Output of a DFT surrogate for materials that may not exist (not first-principles results).

According to ML-r2SCAN, the (310) facet of Zr16N15 [Im-3m] has a surface formation energy of 2.0 J/m².
At the ML-r2SCAN level, Ba2InAg6BiS8 [P-1] (remark: without LO-TO splitting) shows a highest Γ-point phonon frequency of 322 cm^-1.
According to ML-r2SCAN, the (10-10) facet of LaYSc2GaCu2Pt [P31m] has a surface formation energy of 1.3 J/m².
At the ML-r2SCAN+rVV10 with HSE06 band edges level, TaNi3 (100) [Pmmn] on CdSnP2 (110) [I-42d] (remark: this method failed a lab check) shows an electron Schottky barrier of 0.2 eV.
According to ML-r2SCAN+rVV10, TaON (111) [P21/c] with a Ho2O3 (100) [Ia-3] overlayer, lattice match 3 (remark: this method failed a lab check) has an interface separation energy of 1.6 J/m².
According to ML-r2SCAN+rVV10 with HSE06 band edges, a Ru (0001) contact to ML MoSSe (Se side down) (remark: this method failed a lab check) has an electron Schottky barrier of 0.9 eV.
According to ML-r2SCAN+rVV10, Sr3OS2 [Pnma] has a ΔHf of -2.6 eV per atom.
According to ML-PBEsol + spin-orbit coupling, Mg3Ti6Nb3N2 [Cmc21] has a bulk resistivity at room temperature of 95 uOhm cm.
According to ML-r2SCAN with HSE06 band edges, F on O's site in TaON [C2/m] (remark: further charges may be stable) has a trap level Et − Ev (+/0) of 3.4 eV.
At the ML-r2SCAN+rVV10 level, CsRb2SbBr6 [P21/c] shows an electron effective mass of 1.6 m0.
At the ML-r2SCAN level, Ba3Hf on amorphous HfO2 (remark: a learned potential made the glass) shows an unrelaxed W_sep of 2.6 J/m².
At the ML-r2SCAN level, La2Mg3HgSn4 [P-4m2] shows an ωp of 4.0 eV.